Surrogate-model predictions

ML-estimated r²SCAN+rVV10 predicts that Pnnm PtGe2(110) on P63/mmc Sc2O2S(0001) (remark: this method failed a lab check: work of separation) has a work of separation W_sep of 0.39 J m⁻². ML-estimated r²SCAN+rVV10 gives C2/m Ga4GeO8(20-1) on Fm-3m KH(100) a work of separation W_sep of 0.55 J m⁻². ML-estimated r²SCAN+rVV10 gives Cmc2_1 Ag2GeS3(100) deposited on P6_3/mmc MoTe2(0001) a work of separation W_sep of 0.33 J m⁻². ML-estimated r²SCAN+rVV10 predicts that Fd-3m CoAl2O4(100) on I-42m Ag2ZnSnS4(001) has a work of separation W_sep of 1.27 J m⁻². ML-estimated r²SCAN+rVV10 gives P-3m1 Sm2O2S(01-11) on P21/m Bi2In4S9(001) a work of separation W_sep of 0.67 J m⁻². ML-estimated r²SCAN+rVV10 predicts that Pnma IrSi(011) deposited on P-31m CaSb2O6(10-11) (remark: this method failed a lab check: work of separation) has a work of separation W_sep of 2.32 J m⁻². ML-estimated r²SCAN+rVV10 gives P6/mmm LaGa2(0001) deposited on Pnma GdScO3(110) (remark: this method failed a lab check: work of separation) a work of separation W_sep of 1.57 J m⁻². ML-estimated r²SCAN+rVV10 predicts that P6/mmm YSi2(11-20) deposited on I4/mmm Sr4As2O(110) (remark: this method failed a lab check: work of separation) has a work of separation W_sep of 0.62 J m⁻². ML-estimated r²SCAN+rVV10 predicts that P4/mbm YB4(110) deposited on Pm-3m ScPd3(100) has a work of separation W_sep of 3.55 J m⁻². ML-estimated r²SCAN+rVV10 gives Fm-3m Al(111) deposited on Fm-3m NdS(100) a work of separation W_sep of 1.23 J m⁻². ML-estimated r²SCAN+rVV10 gives Pm-3m TbMg(100) deposited on C2/m Hf2Te(001) a work of separation W_sep of 1.88 J m⁻². ML-estimated r²SCAN+rVV10 gives R32 Ni3S2(10-11) deposited on P2_1/c ZnAs2(100) (remark: this method failed a lab check: work of separation) a work of separation W_sep of 0.98 J m⁻².